Machine-learning estimates, not calculations

formula	functional	work per unit area to separate the interface into two free surfaces [J/m2]
Fm-3m Pt(110) on Pm-3m Ba3SnO(110)	ML-r²SCAN+rVV10	2.8
Cr₃C₂(100)/Co₂FeSi(100) interface	ML-r²SCAN+rVV10	5.16
Fd-3m MgCu2(100) on Fm-3m Ca(100)	ML-r²SCAN+rVV10	1.87
P63/mmc Zr2InN(0001) on Pm-3m Ti3AlN(111)	ML-r²SCAN+rVV10	4.37